Machine-learning estimates for materials that may not exist

| Formula | Space group | Method | Highest e31,f under substrate clamping [C/m²] |
|---|---|---|---|
| Sr3ScCr2O8 | #1 | ML-r2SCAN+U and HSE06 | 0.64 |
| ordered Mg0.5Hg0.25Zn0.25Se | #121 | ML-r2SCAN+rVV10 and r2SCAN | 0.270 |